Estimated by a model fitted to DFT

formula  symmetry  case  theory  remark  result
α-Al2O3  R-3c  F on O's site next to interstitial Co  ML-estimated HSE  shallow levels aren't counted  transition level above valence band (+2/+1) 6.07 eV
monoclinic HfO₂  -  Re–S defect pair (Re_Hf–S_O)  surrogate HSE  shallow levels aren't counted  transition level above valence band (0/-1) 4.55 eV